* amorphous As14S61Se25: ML-HSE (remark: a learned potential made the glass) estimated bandgap energy with band tails omitted 2.69 eV